ML estimates (not calculations):

When a tetragonal Ti₃Ge(110)/cubic ZnS(110) Schottky contact is calculated with ML-r²SCAN+rVV10 with HSE06 band edges (remark: this method failed a lab check), the EF − Ev at the interface is 2.3 eV.
When a tetragonal In(001)/trigonal Rb₂PtC₂(101̄0) Schottky contact is calculated with ML-r²SCAN+rVV10 with HSE06 band edges (remark: this method failed a lab check), the EF − Ev at the interface is 0.3 eV.
When an orthorhombic Pt₂Ge₃(001)/tetragonal SrMoO₄(001) Schottky contact is calculated with ML-r²SCAN+rVV10 with HSE06 band edges (remark: this method failed a lab check), the EF − Ev at the interface is 4.4 eV.
We ran ML-r²SCAN+rVV10 with HSE06 band edges on a hexagonal NbN(101̄0)/SiO₂(101) (I4̄2d) Schottky contact (remark: this method failed a lab check) and found that its EF − Ev at the interface is 4.2 eV.
When a hexagonal ThNi₂(101̄0)/cubic NaCl(110) Schottky contact is calculated with ML-r²SCAN+rVV10 with HSE06 band edges (remark: this method failed a lab check), the EF − Ev at the interface is 4.7 eV.
We ran ML-r²SCAN+rVV10 with HSE06 band edges on a cubic HoTe(100)/orthorhombic ZnSb(010) Schottky contact (remark: this method failed a lab check; 4f levels left out) and found that its EF − Ev at the interface is 0.2 eV.
We ran ML-r²SCAN+rVV10 with HSE06 band edges on a tetragonal NbP(001)/trigonal CaMg₂Sb₂(0001) Schottky contact (remark: this method failed a lab check) and found that its EF − Ev at the interface is 0.9 eV.
We ran ML-r²SCAN+rVV10 with HSE06 band edges on Pm-3m HoTl(111) on P-3m1 SnS2(0001) (remark: this method failed a lab check; 4f levels left out) and found that its EF − Ev at the interface is 1.7 eV.
When a trigonal Ti₂O(0001)/hexagonal BN(0001) Schottky contact is calculated with ML-r²SCAN+rVV10 with HSE06 band edges (remark: this method failed a lab check), the EF − Ev at the interface is 3.5 eV.
When a cubic Bi₂Ru₂O₇(111)/cubic LuN(100) Schottky contact is calculated with ML-r²SCAN+rVV10 with HSE06 band edges (remark: this method failed a lab check), the EF − Ev at the interface is 0.4 eV.
We ran ML-r²SCAN+rVV10 with HSE06 band edges on Pm-3m LaMg(111) on R-3 ZnSnF6(01-12) (remark: this method failed a lab check) and found that its EF − Ev at the interface is 6.2 eV.
When Fm-3m Al(110) on Pca21 CoAsS(010) is calculated with ML-r²SCAN+rVV10 with HSE06 band edges (remark: this method failed a lab check), the EF − Ev at the interface is 1.0 eV.